According to ML-r2SCAN+rVV10, amorphous 67Ta2O5·33Al2O3 (remark: a learned potential made the glass) has a mass density of 6.49 g cm⁻³.